compound & theory & remark & ε$_s$ \\
\hline
Co-As-Mg-H glass (28 at.% As, 19 at.% Mg and 4 at.% H, balance Co, density 2.639 g/cm³) & ML-r2SCAN & a learned potential made the glass & 16.2 \\
strontia glass & ML-r2SCAN & a learned potential made the glass & 13.7 \\
Ga-Mg-In-O glass (cation ratio Ga:Mg:In = 48:26:26) & ML-r2SCAN & a learned potential made the glass & 12.4 \\
Se-Ge-S-Si glass (21 at.% Ge, 17 at.% S and 14 at.% Si, balance Se) & ML-r2SCAN & a learned potential made the glass & 7.8 \\
Ta-Ga-Se-Ge glass (37 at.% Ga, 11 at.% Se and 9 at.% Ge, balance Ta) & ML-r2SCAN & a learned potential made the glass & 18.0 \\
Se-Hf-Ge glass (15 at.% Hf and 14 at.% Ge, balance Se) & ML-r2SCAN & a learned potential made the glass & 10.8 \\
La-In-Hf-O glass (cation ratio La:In:Hf = 58:23:19) & ML-r2SCAN & a learned potential made the glass & 22.7 \\
Si-Ca-B-O glass (cation ratio Si:Ca:B = 53:29:18) & ML-r2SCAN & a learned potential made the glass & 6.50 \\
amorphous Zn83Sn11Al6 oxide & ML-r2SCAN & a learned potential made the glass & 12.8 \\
Se-As-Ge glass (22 at.% As and 21 at.% Ge, balance Se) & ML-r2SCAN & a learned potential made the glass & 10.0 \\
Se-Ge-S glass (18 at.% Ge and 3 at.% S, balance Se) & ML-r2SCAN & a learned potential made the glass & 7.7 \\
Si-Ta-O glass (cation ratio Si:Ta = 75:25) & ML-r2SCAN & a learned potential made the glass & 5.89 \\